Estimated by a model fitted to DFT

## Fm-3m RbI(110) with a Pm-3n Nb3Sn(110) overlayer
ML-predicted r²SCAN+rVV10 results
remark: this method failed a lab check: work of separation
work of separation: 0.75 J/m²